ML estimates for real and hypothetical materials (not simulated directly).

[ML-r²SCAN] PuTiO₃Cl (C2/m, monoclinic): average lattice thermal conductivity κ_L at room temperature without isotope scattering (Boltzmann transport equation, r2SCAN) = 4 W/(m K)